# A fitted model's guesses for possibly hypothetical materials

ML-r2SCAN run on RaGa₄O₇ (P6₃/m), neutral Ga-site vacancy, Ga-rich growth conditions finished: E_f = 9.1 eV